Learned estimates of DFT results for known or invented materials.

At the ML-r2SCAN+rVV10 level, Sr(001) deposited on corundum-type Al₂O₃(112̄0) (remark: this method failed a lab check) shows a work of separation of 1.17 J/m2. At the ML-r2SCAN+rVV10 level, K(110) deposited on Ta₂Si(101) (remark: this method failed a lab check) shows a work of separation of 1.10 J/m2. According to ML-r2SCAN+rVV10, Ir(001) on NiGe(111) (MnP structure) (remark: this method failed a lab check) has a work of separation of 4.12 J/m2. At the ML-r2SCAN+rVV10 level, Rh(001) deposited on VN(001) (remark: this method failed a lab check) shows a work of separation of 3.03 J/m2. According to ML-r2SCAN+rVV10, Pd(111) deposited on Na₂O(110) (remark: this method failed a lab check) has a work of separation of 1.25 J/m2. At the ML-r2SCAN+rVV10 level, Pt₃Sn(111) deposited on Sr-terminated SrMoO₃(001) (remark: this method failed a lab check) shows a work of separation of 1.57 J/m2. According to ML-r2SCAN+rVV10, Au(111) deposited on WSi₂(101) (remark: this method failed a lab check) has a work of separation of 2.65 J/m2. According to ML-r2SCAN+rVV10, Sb(0001) on LiTaO3(10−10) (lithium niobate structure) (remark: this method failed a lab check) has a work of separation of 0.29 J/m2. According to ML-r2SCAN+rVV10, CuAu(101) deposited on MgWO₄(1̄11) (remark: this method failed a lab check) has a work of separation of 0.63 J/m2. According to ML-r2SCAN+rVV10, Ir(001) deposited on LaPO₄(001) (remark: this method failed a lab check) has a work of separation of 1.07 J/m2. At the ML-r2SCAN+rVV10 level, Mg(0001) on MoO2(010) (tugarinovite structure) (remark: this method failed a lab check) shows a work of separation of 2.18 J/m2. According to ML-r2SCAN+rVV10, Ir(111) deposited on TaN-terminated Ta₂N(112̄1) (remark: this method failed a lab check) has a work of separation of 5.25 J/m2. According to ML-r2SCAN+rVV10, Rh(001) deposited on Si-terminated Mo₃Si(110) (remark: this method failed a lab check) has a work of separation of 4.95 J/m2. According to ML-r2SCAN+rVV10, Ni(111) deposited on SnO(001) (remark: this method failed a lab check) has a work of separation of 1.75 J/m2. According to ML-r2SCAN+rVV10, Mo(110) on N-ended TaN(10−12) (tungsten carbide structure) (remark: this method failed a lab check) has a work of separation of 3.68 J/m2. According to ML-r2SCAN+rVV10, Os(0001) deposited on WB(112) (remark: this method failed a lab check) has a work of separation of 5.07 J/m2.